ML estimates for known or invented materials (not calculations):

With ML-r2SCAN, we obtain for Cu₄AuZn [I422, no. 97] an Im ε_inter at ħω = 0.75 eV of 36.